ML estimates (not simulated directly):

an ML model of a dielectric-dependent hybrid with spin–orbit coupling run on junction between Y0.5Bi0.5GaO3 and CaHfO3, strained to LaScO3 (001) (remark: this method failed a lab check) finished: valence band offset ΔE_v (positive if lower in the second layer) = 1.2 eV